Surrogate-model predictions

P-6m2 WC(10-10) on P63/mmc La(0001) was studied in surrogate r2SCAN+rVV10, where its work of separation equals 3.7 J/m2.

Within surrogate r2SCAN+rVV10, I4/mmm TiH2(112) on P63/mmc NiAs(10-10) is found to have a work of separation of 1.91 J/m2.

orthorhombic Cr3C2 (101)/fcc Cu (100) was studied in surrogate r2SCAN+rVV10, where its work of separation equals 3.4 J/m2.

Within surrogate r2SCAN+rVV10, β-Li3Sb (111)/tetragonal BaTiO3 (210) is found to have a work of separation of 1.51 J/m2.

rhombohedral KDyS2 (0001)/M'-type GdTaO4 (010) was studied in surrogate r2SCAN+rVV10, where its work of separation equals 0.33 J/m2.

P42/mnm TaO2(110) on R-3m LiCoO2(10-14) was studied in surrogate r2SCAN+rVV10 (remark: this method failed a lab check: work of separation), where its work of separation equals 1.35 J/m2.

Within surrogate r2SCAN+rVV10, rhombohedral NiS (11-20)/cubic YIr2 (100) is found to have a work of separation of 3.25 J/m2.

monoclinic Ta2Te3 (20-1)/hexagonal YSi2 (10-11) was studied in surrogate r2SCAN+rVV10, where its work of separation equals 0.53 J/m2.

Within surrogate r2SCAN+rVV10, hexagonal NbB2 (10-11)/cubic VH2 (111) is found to have a work of separation of 2.54 J/m2.

cubic VH2 (110)/cubic InAs (110) was studied in surrogate r2SCAN+rVV10 (remark: this method failed a lab check: work of separation), where its work of separation equals 1.27 J/m2.

Within surrogate r2SCAN+rVV10, NiAl(110) on Pt-ended PtCoO2(0001) (delafossite structure) (remark: this method has passed no lab check, and failed one on pairs that react) is found to have a work of separation of 5.41 J/m2.

Within surrogate r2SCAN+rVV10, hexagonal MoC (10-10)/tetragonal AlInAs2 (112) [zincblende (110)] (remark: this method failed a lab check: work of separation) is found to have a work of separation of 1.77 J/m2.

Within surrogate r2SCAN+rVV10, I41/amd Zr9S2(101) on Pbcm PbO(100) (remark: this method failed a lab check: work of separation) is found to have a work of separation of 1.39 J/m2.

Within surrogate r2SCAN+rVV10, full-Heusler Co2FeSi (110)/trigonal Ag2F (10-10) is found to have a work of separation of 2.21 J/m2.

tetragonal NbP (001)/NaCl-type NaI (100) was studied in surrogate r2SCAN+rVV10 (remark: this method failed a lab check: work of separation), where its work of separation equals 0.8 J/m2.

Fm-3m Ir(100) on I4/mmm Cs2HgO2(101) was studied in surrogate r2SCAN+rVV10 (remark: this method failed a lab check: work of separation), where its work of separation equals 0.51 J/m2.

monoclinic NbTe2 (20-1)/tetragonal HfH2 (101) was studied in surrogate r2SCAN+rVV10, where its work of separation equals 0.93 J/m2.

Within surrogate r2SCAN+rVV10, a Nb (110) coating on KMgF3 (110) (cubic perovskite type) (remark: this method failed a lab check: a work of adhesion's change between two substrates) is found to have a work of separation of 0.74 J/m2.

cubic Laves phase LuIr2 (111)/trigonal Ti6O (10-10) was studied in surrogate r2SCAN+rVV10, where its work of separation equals 5.49 J/m2.

Within surrogate r2SCAN+rVV10, full-Heusler Co2FeAl (110)/hexagonal TaSi2 (10-10) is found to have a work of separation of 3.67 J/m2.

Within surrogate r2SCAN+rVV10, cubic Ge (100)/tetragonal MnO2 (100) is found to have a work of separation of 1.75 J/m2.

Within surrogate r2SCAN+rVV10, tetragonal CoGa3 (100)/cubic Si (100) (remark: this method failed a lab check: work of separation) is found to have a work of separation of 2.36 J/m2.

Within surrogate r2SCAN+rVV10, cubic CsF (100)/cubic ZnS (110) is found to have a work of separation of 0.23 J/m2.

Within surrogate r2SCAN+rVV10, cubic Cu3NbSe4 (110)/tetragonal CaHCl (001) is found to have a work of separation of 0.3 J/m2.